Predictions of a model fitted to DFT for real and hypothetical materials (not simulated directly).

With ML-hybrid DFT (HSE06), we obtain for rhombohedral RbTbSe₂ (space group R3̄m, rhombohedral) a high-frequency relative permittivity of 4.9.
Calculations on monoclinic SrBiSe₃ (space group C2/m, monoclinic) with ML-DFT (r2SCAN) yield a r2SCAN-calculated ε_inf of 10.